Surrogate-model predictions

We ran ML-HSE06 on the As_O-Re_Hf complex in o-HfO2 (space group Pca21) and found that its binding energy of the pair in charge state +4 is 0.47 eV.